This document contains no calculations or measurements, only machine-learned estimates of what each named method would give. Some random noise has been added.

Property: neutral binding energy (referenced to the two isolated neutral defects, positive if pairing is favoured); system: the Cr-on-W substitution and the Cr_W substitutional defect on neighbouring sites in 1L WSe2; surrogate DFT-HSE06 value: 1.3 eV.
The surrogate DFT-r2SCAN number for the interfacial dopant segregation energy of an interface between a-Ti0.8Zr0.2O2 and Ge(001) containing the N-on-Ge substitution (remark: an idealized interface; a learned potential made the glass) is about -1.1 eV.
Density functional theory with surrogate DFT-HSE06 puts the binding energy of the complex (positive means attraction) for neutral defects for the Sc(Ge)–La(Ge) complex in zinc blende SiGe (alloy in an ordered configuration) at about 1.6 eV.
System: Ag on Al's site next to Te on O's site in α-Al2O3 (R-3c); functional: surrogate DFT-HSE06; E_bind (energy cost of separating the pair) for neutral pair from neutral constituents: about 2.79 eV.
